Properties predicted by machine learning for real and hypothetical materials (not simulated directly)

Within ML-r²SCAN with HSE06 band edges, O incorporated on the S sublattice in hafnium sulfide (HfS2) (space group Fd-3m) (remark: further charges may be stable) is found to have a transition level below conduction band (+1/0) of 1.39 eV.
Within ML-r2SCAN meta-GGA, the Pt-Ir-Au compound PtIr3Au4 (space group C2/m) is found to have a formation energy with spin-orbit coupling of 0.15 eV/atom.
hafnium zirconium thallium carbide (Hf2Zr2Tl2C3) (space group P-3m1) was studied in ML-r2SCAN meta-GGA, where its vibrational free energy (1000 K) equals -323 meV/atom.
FeAu2SiTe4 (space group I-42m) was studied in ML-r²SCAN+rVV10, where its lowest plasma frequency equals 0.60 eV.
Within ML-r²SCAN+U shifted to the HSE06 gap, nickel niobium oxide (Ni4Nb2O9) (space group P-3c1) is found to have a refractive index at 589 nm of 2.27.
Within ML-r²SCAN+rVV10, tantalum selenide (TaSe4) (space group P4/ncc) (remark: probably metallic, and in good metals electrons carry most of the heat) is found to have a minimum lattice thermal conductivity of 0.569 W/(m K).
VPt2Se3 (space group P21/m) was studied in ML-r²SCAN+rVV10, where its states at Fermi level with spin-orbit coupling equals 0.474 per eV per atom.
Within ML-r2SCAN meta-GGA, the Hf-Pt-Zn compound Hf2Pt3Zn (space group P-3) is found to have a bulk over shear modulus of 3.89.
the Ti-Au-Mo compound Ti3AuMo (space group C2/m) was studied in ML-r2SCAN meta-GGA, where its highest plasma frequency equals 2.84 eV.
Within ML-r²SCAN shifted to the HSE06 gap, Tl3SbS3 (space group P212121) is found to have an onset of direct absorption at 10 per μm of 2.48 eV.
silver niobium nitride (AgNb3N12) (space group R3c) was studied in ML-r2SCAN meta-GGA, where its isochoric specific heat at 298 K equals 0.509 J/(g K).
Within ML-r²SCAN+rVV10, glassy Ga–Se–S (20 at.% Ga, 57 at.% Se and 23 at.% S) (remark: a learned potential made the glass) is found to have a mean coordination of 2.5.